ML estimates for known or invented materials (not first-principles results)

compound	symmetry	case	theory	remark	result
CaAuIn	P-6m2, No. 187	-	ML-r2SCAN meta-GGA	-	bulk modulus K 56 GPa
crystalline WZnN2 deposited on Al2O3, with 7 interfacial O atoms per nm²	-	-	ML-r2SCAN meta-GGA	a learned potential made the glass	work of separation W_sep without relaxation 3.28 J m⁻²
Mg3Ti26C6N4	P2/m	neutral N vacancy, N-rich	ML-r2SCAN meta-GGA	-	defect formation enthalpy ΔHf 4.57 eV
Ag3AsS4	Pmn2_1, No. 31	N-on-S substitution	ML-HSE06 hybrid DFT	further charges may be stable	ε(−1/0) − Ev 0.58 eV